Estimates, from a fitted model

Just to confirm, the room-temperature ML-estimated volume per atom V₀ of HN3Cl10 is 22.8 Å³ per atom.

The ML-estimated atomic volume Ω of AlGeNi is close to 14.70 Å³.

Nd3Dy2Ge5Ag5 (ML-estimated average atomic volume: 21.2 Å^3)

% Gd4Si2Se3O7: ML-estimated average volume per atom = 15.8 Å³

Ag7SbSe6 — ML-estimated average volume per atom: 22.9 Å³

The ML-estimated average atomic volume characteristic of the manganese gallium germanide MnGa2Ge2 (P-3m1, #164) is 16.74 Å³.

Hint: BaNb4O16PtTe has an ML-estimated average atomic volume of 11.5 Å³ per atom.

the copper germanide Cu2Ge3 features an ML-estimated average atomic volume of 16.74 Å^3.

The ML-estimated volume per atom of SnSb3Au10 takes the value 20.1 Å³.

Mn3P3H9W3ClO14 (Cc, #9) has an ML-estimated atomic volume of approximately 11.48 Å³.

Near room temperature, the ML-estimated average volume per atom of Na6Li2V2Ru2O17 is 13.8 Å³.

The tabulated ML-estimated volume per atom of Sc4As6Ru7 is 15.8 Å³.